{"compound": "ZrTi3As4", "space_group": "P3m1", "method": "ML-r²SCAN", "ratio of bulk modulus to shear modulus": 1.6}